Estimated by a model fitted to DFT

Task: estimate the ML-estimated r2SCAN+rVV10 result for Fm-3m Co2FeGa(100) on Ibam SiS2(010) (remark: this method failed a lab check: work of separation).
Answer: work per unit area to separate the interface into two free surfaces 1.53 J m-2